Estimates from a network trained on simulations (not simulated directly)

[ML-r2SCAN meta-GGA] Ca2Ga4Pd (P21/m): density ρ = 5.46 g/cm³